Surrogate-model predictions

At the ML-predicted HSE06 level, a nearest-neighbor pair of Sn in place of one Si atom and substitutional Ga on the Si sublattice in alpha-quartz SiO2 shows a neutral complex dissociation energy of 0.15 eV.
According to surrogate r2SCAN, interstitially diffusing Re [0] in SiC (P63mc) (4H) has a migration barrier of 1.93 eV.